crystal, symmetry, system, functional, swap energy ΔE_swap for two nearby atoms [eV]
Sc2Co2In intermetallic, P4/mbm, "pair of In_Sc and Sc_In antisite defects, charge: 0", ML-r2SCAN meta-GGA, 1.4